{"formula": "monoclinic Mn1 O8 Sb3", "sg": "Cm, #8", "xc": "ML-r2SCAN+U", "longitudinal wave speed cL [km/s]": 5.23}
{"formula": "rhombohedral Fr3 Ge1 S3", "sg": "R-3c, #167", "xc": "ML-DFT (r2SCAN)", "longitudinal wave speed cL [km/s]": 2.48}
{"formula": "monoclinic Fe1 In1 Lu1 S9 Sc3", "sg": "Cc, #9", "xc": "ML-DFT (r2SCAN)", "longitudinal wave speed cL [km/s]": 5.23}
{"formula": "tetragonal Ga2 Ni1 O1 Rh3", "sg": "P4/mmm, #123", "xc": "ML-DFT (r2SCAN)", "longitudinal wave speed cL [km/s]": 5.56}
{"formula": "orthorhombic Al1 H1 Mg1 O5 Si1", "sg": "P212121, #19", "xc": "ML-DFT (r2SCAN)", "longitudinal wave speed cL [km/s]": 9.47}
{"formula": "tetragonal Au1 Co1 Si2", "sg": "P4/mmm, #123", "xc": "ML-DFT (r2SCAN)", "longitudinal wave speed cL [km/s]": 4.87}
{"formula": "orthorhombic Rb1 Te1 Tl1", "sg": "Pnma, #62", "xc": "ML-r2SCAN+rVV10", "longitudinal wave speed cL [km/s]": 2.14}
{"formula": "orthorhombic Hf2 Rh5 Ti1", "sg": "Pbam, #55", "xc": "ML-DFT (r2SCAN)", "longitudinal wave speed cL [km/s]": 5.10}
{"formula": "rhombohedral Rh1 Si64", "sg": "R-3m, #166", "xc": "ML-DFT (r2SCAN)", "longitudinal wave speed cL [km/s]": 8.62}
{"formula": "Nb3Cr3N", "sg": "Fd-3m", "xc": "ML-DFT (r2SCAN)", "longitudinal wave speed cL [km/s]": 6.88}
{"formula": "tetragonal Ag1 Mg2 Sn8", "sg": "P4/mmm, #123", "xc": "ML-DFT (r2SCAN)", "longitudinal wave speed cL [km/s]": 2.95}
{"formula": "monoclinic Co1 Lu2 Si2", "sg": "C2/m, #12", "xc": "ML-DFT (r2SCAN)", "longitudinal wave speed cL [km/s]": 5.02}
{"formula": "Sc2W2C3", "sg": "C2/m", "xc": "ML-DFT (r2SCAN)", "longitudinal wave speed cL [km/s]": 6.40}
{"formula": "rhombohedral Cd2 Rh3 S2", "sg": "R-3m, #166", "xc": "ML-DFT (r2SCAN)", "longitudinal wave speed cL [km/s]": 4.69}
{"formula": "orthorhombic Ca3 Co4 Cu8 Er6", "sg": "Immm, #71", "xc": "ML-DFT (r2SCAN)", "longitudinal wave speed cL [km/s]": 3.74}
{"formula": "orthorhombic Ge1 Pd3 Sn2", "sg": "Cmcm, #63", "xc": "ML-DFT (r2SCAN)", "longitudinal wave speed cL [km/s]": 4.25}
{"formula": "Mn5Al7Cr7Ge31Rh14", "sg": "Cmmm", "xc": "ML-DFT (r2SCAN)", "longitudinal wave speed cL [km/s]": 5.50}
{"formula": "monoclinic C3 Te2 Y6", "sg": "C2/m, #12", "xc": "ML-DFT (r2SCAN)", "longitudinal wave speed cL [km/s]": 5.24}
{"formula": "hexagonal Au1 In1 Nd1", "sg": "P-62m, #189", "xc": "ML-DFT (r2SCAN)", "longitudinal wave speed cL [km/s]": 3.57}
{"formula": "Rh3Pt4", "sg": "Immm", "xc": "ML-DFT (r2SCAN)", "longitudinal wave speed cL [km/s]": 4.77}
{"formula": "tetragonal Rb1 Sc1 Se2", "sg": "I-4m2, #119", "xc": "ML-r2SCAN+rVV10", "longitudinal wave speed cL [km/s]": 3.61}
{"formula": "tetragonal Ga1 La2 Pt19 Si3 Ta3", "sg": "I4/mmm, #139", "xc": "ML-DFT (r2SCAN)", "longitudinal wave speed cL [km/s]": 4.31}
{"formula": "tetragonal Ba2 O4 Pd1", "sg": "I4/mmm, #139", "xc": "ML-DFT (r2SCAN)", "longitudinal wave speed cL [km/s]": 5.17}
{"formula": "tetragonal Al1 Cr1 Ni1 Ti1", "sg": "P4mm, #99", "xc": "ML-DFT (r2SCAN)", "longitudinal wave speed cL [km/s]": 6.33}
{"formula": "rhombohedral B2 Rh7 Sr3", "sg": "R-3m, #166", "xc": "ML-DFT (r2SCAN)", "longitudinal wave speed cL [km/s]": 4.89}
{"formula": "tetragonal Co1 Pt4 Rh1", "sg": "P4/mmm, #123", "xc": "ML-DFT (r2SCAN)", "longitudinal wave speed cL [km/s]": 4.63}
{"formula": "cubic In12 Nb1", "sg": "Im-3, #204", "xc": "ML-DFT (r2SCAN)", "longitudinal wave speed cL [km/s]": 3.04}
{"formula": "orthorhombic Ca2 Rh1 Ru1 Zr2", "sg": "Pmmm, #47", "xc": "ML-DFT (r2SCAN)", "longitudinal wave speed cL [km/s]": 4.31}
{"formula": "tetragonal Mg4 Na1 Nb2 Pd5 W6", "sg": "P4mm, #99", "xc": "ML-DFT (r2SCAN)", "longitudinal wave speed cL [km/s]": 4.24}
{"formula": "triclinic Mg9 Pd1 Pt2 Y12", "sg": "P-1, #2", "xc": "ML-DFT (r2SCAN)", "longitudinal wave speed cL [km/s]": 4.21}
{"formula": "tetragonal Ca2 O5 Sc5", "sg": "I4/mmm, #139", "xc": "ML-DFT (r2SCAN)", "longitudinal wave speed cL [km/s]": 7.27}
{"formula": "orthorhombic Ga3 Ge1 Pd4", "sg": "Pmm2, #25", "xc": "ML-DFT (r2SCAN)", "longitudinal wave speed cL [km/s]": 4.63}